Estimated by a model fitted to DFT

Task: estimate the surrogate r²SCAN+rVV10 result for Pmmn RuB2(001) on P42/mnm TiO2(101) (remark: this method failed a lab check: work of separation).
Answer: work of separation 2.15 J/m²